To the reader: each result here is what a machine-learned model estimates the named functional would give, not a calculation or measurement. Some random noise has been added.

Note that the ML-estimated r2SCAN+rVV10 work of adhesion (energy per area to part the interface into relaxed surfaces, leaving the impurity where the energy is lower) for the Ag(111)/γ-LiAlO2-type LiAlO2(100) stack with a sheet density of 6.2e14 H atoms per cm² between the layers (remark: this method failed a lab check: a work of adhesion's change between two substrates) is about 0.5 J/m2.
Note that the ML-estimated r2SCAN+rVV10 relaxed work of separation (impurity left on the energetically preferred surface) for Os(0001) on fluorite-type CaF2(111) with Cl at 1/2 monolayer coverage trapped beneath the film (remark: this method failed a lab check: a work of adhesion's change between two substrates) is 0.5 J/m².
For the interface between Nb(110) and Al2O3(11-20) (corundum structure) containing 2.8 atoms of Cl per square nanometre (remark: this method failed a lab check: a work of adhesion's change between two substrates), the relaxed separation work (lower of the values for leaving the impurity on the film or on the substrate) expected from ML-estimated r2SCAN+rVV10 is 0.7 J/m2.
The ML-estimated r2SCAN+rVV10 value of the separation energy per unit area (after relaxation, impurity kept on the side that minimizes the energy) for Ru(0001) on Ni2B(101) (CuAl2 structure) with an amount of Cl equivalent to 0.85 ML trapped beneath the film (remark: this method has passed no lab check, and failed one on pairs that react) is 2.2 J/m2.
Property: work of separation (relaxed, with the impurity staying on whichever surface gives the lower energy); system: the interface between Ni(001) and O-ended delafossite-type PtCoO2(0001) containing a sheet density of 8.3e14 Ti atoms per cm² (remark: this method has passed no lab check, and failed one on pairs that react); ML-estimated r2SCAN+rVV10 value: 3.9 J/m2.
If ML-estimated r2SCAN is used for TiN(001) on Ta-ended Ta2AlC(0001) (211 MAX structure) with an amount of Cr equivalent to 0.45 ML between them (remark: not checked against measurements), the resulting work of separation after relaxation is 2.9 J/m².
According to ML-estimated r2SCAN+rVV10, the relaxed film-substrate work of separation for Pb(111) on Si-ended caesium chloride-type RuSi(111) with Mg at a coverage of 1.00 ML where the two meet (remark: this method has passed no lab check, and failed one on pairs that react) equals about 1.68 J/m².
For the relaxed separation work for the Tl(0001)/PtSi(011) (MnP structure) stack with 6.0 atoms/nm² of O between the layers (remark: this method has passed no lab check, and failed one on pairs that react), the ML-estimated r2SCAN+rVV10 value is 1.5 J/m².
For Rh(001)/δ-MoN-type MoN(10-11) with 7.0 S atoms per square nanometre between film and substrate (remark: this method has passed no lab check, and failed one on pairs that react), the film-substrate work of separation (including relaxation, with the impurity remaining on the surface where it is more stable) at the ML-estimated r2SCAN+rVV10 level of theory is about 1.8 J/m².
The predicted relaxed interfacial work of separation for the Sb(0001)-on-Ni2Si(100) (Co2Si structure) interface carrying H at 10.8 atoms per nm² (remark: not checked against measurements), using ML-estimated r2SCAN, is 0.6 J/m².
For the work of adhesion (energy per area to part the interface into relaxed surfaces, leaving the impurity where the energy is lower) of the Ni(111)/monoclinic tungsten trioxide-type WO3(010) junction incorporating S at an areal density of 12.6 nm^-2 (remark: not checked against measurements), ML-estimated r2SCAN yields 0.0 J/m².
The work of separation (relaxed, with the impurity staying on whichever surface gives the lower energy) for Fe2P-type Pd2Si(0001) coated with Bi(0001), with 9.7 atoms of B per square nanometre at the boundary (remark: this method has passed no lab check, and failed one on pairs that react), according to ML-estimated r2SCAN+rVV10, is 0.7 J/m².
